Estimated by a model fitted to DFT

ML-r²SCAN+rVV10 gives the Pt2Te3(0001)/Nb6C5(110) interface a work of separation of 1.7 J/m2. ML-r²SCAN+rVV10 gives the scandium diboride (0001)/beryllium oxide (0001)A interface (remark: this method failed a lab check: work of separation) a work of separation of 3.05 J/m2. ML-r²SCAN+rVV10 predicts that the hafnium nitride (110) (rock salt type)–iridium(001) interface (remark: this method has passed no lab check, and failed one on pairs that react) has a work of separation of 5.27 J/m2. ML-r²SCAN+rVV10 gives the titanium(0001)/CaPtO3(110) interface (remark: this method failed a lab check: work of separation) a work of separation of 8.08 J/m2. ML-r²SCAN+rVV10 gives the Nb3Te(110)/lanthanum hafnate (110) interface (remark: this method failed a lab check: work of separation) a work of separation of 1.44 J/m2. ML-r²SCAN+rVV10 predicts that I4/mmm Ca2ZnN2(001) on Pm-3m ScF3(100) has a work of separation of 0.44 J/m2. ML-r²SCAN+rVV10 predicts that the indium tantalate (010)/dicalcium silicide (001) interface has a work of separation of 1.84 J/m2. ML-r²SCAN+rVV10 gives P-6m2 WN(0001) on P63/mmc Ti3SiC2(0001) a work of separation of 7 J/m2. ML-r²SCAN+rVV10 gives the tungsten mononitride (0001)/silicon(111) interface (remark: this method failed a lab check: work of separation) a work of separation of 4.05 J/m2. ML-r²SCAN+rVV10 predicts that the hafnium carbide (100)/Ni2In3(01-11) interface has a work of separation of 1.59 J/m2. ML-r²SCAN+rVV10 predicts that the strontium bismuth tantalate (100)/magnesium scandium sulfide (100) interface has a work of separation of 1.5 J/m2. ML-r²SCAN+rVV10 predicts that the hafnium dihydride (112)/manganese telluride (10-12) interface (remark: this method failed a lab check: work of separation) has a work of separation of 1.3 J/m2. ML-r²SCAN+rVV10 gives P6/mmm YB2(10-10) on Fd-3m Ge(100) (remark: this method failed a lab check: work of separation) a work of separation of 2.95 J/m2. ML-r²SCAN+rVV10 predicts that Cmcm SrSn(010) on P-6m2 WC(10-11) has a work of separation of 1.49 J/m2. ML-r²SCAN+rVV10 gives the osmium diboride (110) (ruthenium diboride type)–cobalt aluminide (110) interface (remark: this method has passed no lab check, and failed one on pairs that react) a work of separation of 4.09 J/m2. ML-r²SCAN+rVV10 predicts that the B13C2(0001)/BaAg5(0001) interface has a work of separation of 2.45 J/m2. ML-r²SCAN+rVV10 predicts that the Zn2PN3(100)/thallium chloride (110) interface has a work of separation of 0.65 J/m2. ML-r²SCAN+rVV10 gives the chromium antimonide (10-10)/strontium sulfide (100) interface (remark: this method failed a lab check: work of separation) a work of separation of 0.32 J/m2. ML-r²SCAN+rVV10 predicts that the CsHgF3(100)/barium hydride iodide (001) interface has a work of separation of 0.78 J/m2. ML-r²SCAN+rVV10 predicts that I4/mmm Pt2Si(112) on Pm-3m RuAl(100) has a work of separation of 4.07 J/m2. ML-r²SCAN+rVV10 predicts that the titanium carbide (100)/platinum monogermanide (011) interface has a work of separation of 1.69 J/m2. ML-r²SCAN+rVV10 gives the zirconium(10-10)/cubic tantalum nitride (100) interface a work of separation of 3.88 J/m2. ML-r²SCAN+rVV10 gives the iron platinum (001)/KLaO2(0001) interface (remark: this method failed a lab check: work of separation) a work of separation of 0.54 J/m2. ML-r²SCAN+rVV10 predicts that the Pd13Te3(111)/tetrairon nitride (111) interface has a work of separation of 3.54 J/m2. ML-r²SCAN+rVV10 gives V(110) on B-ended AlB2(0001) (aluminium diboride structure) (remark: this method has passed no lab check, and failed one on pairs that react) a work of separation of 5.61 J/m2. ML-r²SCAN+rVV10 gives the ZrRh3(110)/lanthanum chromite (001) interface (remark: this method failed a lab check: work of separation) a work of separation of 2.46 J/m2. ML-r²SCAN+rVV10 gives the Gd2BiO2(001)/NaHoS2(10-14) interface (remark: this method failed a lab check: work of separation) a work of separation of 1.62 J/m2. ML-r²SCAN+rVV10 gives the SrSn2As2(0001)/cubic cadmium selenide (110) interface (remark: this method failed a lab check: work of separation) a work of separation of 0.31 J/m2. ML-r²SCAN+rVV10 predicts that the tantalum dioxide (110)/nickel arsenide (10-11) interface has a work of separation of 1.35 J/m2. ML-r²SCAN+rVV10 gives the SrMg(111)/LiGa(100) interface a work of separation of 1.43 J/m2. ML-r²SCAN+rVV10 gives the LiTl(100)/lithium sulfide (111) interface (remark: this method failed a lab check: work of separation) a work of separation of 0.71 J/m2. ML-r²SCAN+rVV10 gives the Mo-terminated trimolybdenum silicide (110) (A15 type)–beryllium(0001) interface (remark: this method has passed no lab check, and failed one on pairs that react) a work of separation of 4.26 J/m2.